LaCu₃S₃ (P3̄1m, no. 162) by ML-DFT (r2SCAN) -> maximum ωLO(Γ) 323 cm-1